# A fitted model's guesses for known or invented materials (not first-principles results)

At the ML-r²SCAN level, Cu2ZnSnS4 (No. 82) shows a static dielectric constant κ of 12. According to ML-r²SCAN with HSE06 band edges, a substitutional silicon impurity at the gallium site in AgZn2GaO4 (No. 121) (remark: further charges may be stable) has a (1+/0) CTL above the VBM of 1.6 eV. At the ML-r²SCAN+rVV10 level, R3c ZnSnO3(11-20) on P6/mmm YCu5(11-21) (remark: this method failed a lab check) shows a work of separation W_sep of 3.0 J m⁻². According to ML-r²SCAN, VNb2C3 (No. 164) has a room-temperature resistivity of 44 micro-ohm cm. At the ML-r²SCAN level, C11H10N2 (No. 2) (temperature: 300) shows an isotope-pure κ_ph at T = 300 K, averaged over directions (BTE, r2SCAN) of 1.8 W m⁻¹ K⁻¹. According to ML-r²SCAN+rVV10, the Y4Zr4O5N4I6(112) surface (No. 119) has an IP of 5.3 eV. According to ML-r²SCAN+rVV10 with HSE06 band edges, tetragonal SnO2 (110)/monoclinic InTaO4 (010) has a VBO (SnO2 − InTaO4) of -0.4 eV. At the ML-r²SCAN with HSE06 band edges level, a HfNi2Si2/SiGe (100) stack (remark: this method failed a lab check) shows a φ_Bn of 0.7 eV.